Estimated by a model fitted to DFT

I4/mmm Pt2Si(112) on P63/mmc Tm(0001) | ML-predicted r2SCAN+rVV10 | work of separation 4.4 J m-2
Fm-3m SrS(100)/I-42d AgAlSe2(101) interface | ML-predicted r2SCAN+rVV10 | work of separation 0.6 J m-2
P-6m2 NbN(10-10) on Fm-3m Al(111) | ML-predicted r2SCAN+rVV10 | work of separation 2 J m-2
P6/mmm ZrB2(11-20) on Fm-3m Al(111) | ML-predicted r2SCAN+rVV10 | work of separation 3.2 J m-2
P63/mcm Sc5Ge3(10-10) on Pm-3m ScRh3(100) | ML-predicted r2SCAN+rVV10 | work of separation 4.7 J m-2
Im-3m Ir3Ge7(100)/P4/mmm TiAl(110) interface | ML-predicted r2SCAN+rVV10 | work of separation 2.8 J m-2
Pnma IrSi(101)/I4/mmm Sr2ZnN2(110) interface | ML-predicted r2SCAN+rVV10 (remark: this method failed a lab check: work of separation) | work of separation 1.7 J m-2
baddeleyite-structured ZrO2(−111)–Ce(111) interface | ML-predicted r2SCAN+rVV10 (remark: this method failed a lab check: a work of adhesion's change between two substrates) | work of separation 1.8 J m-2